Estimated by a model fitted to DFT

estimated r2SCAN+rVV10 predicts that orthorhombic ScGe(001) on top of cubic Co2MnGa(100) has a separation work of 3.4 J/m^2.